ML-r2SCAN predicts that Cr3Ge/c-BN (001) has an interface energy per unit area of 4.40 J/m2.
ML-r2SCAN gives GdHfMg9Ge3N2O6 (space group C2/m) an estimated electronic band gap of 0.00 eV.